ML estimates (not first-principles results)

## HfPtBa₂O₆ (space group Fm3̄m), T = 300 K
ML-DFT (r2SCAN) results
phonon thermal diffusivity: 4 mm²/s

## GaMnSm₃S₇ (space group P6₃), T = 300 K
ML-DFT (r2SCAN) results
phonon thermal diffusivity: 1.0 mm²/s

## NdNaSe₂ (space group R3̄m), T = 300 K
ML-DFT (r2SCAN) results
phonon thermal diffusivity: 2.2 mm²/s

## MgEr₂S₄ (space group Fd3̄m), T = 300 K
ML-r2SCAN+rVV10 results
phonon thermal diffusivity: 5 mm²/s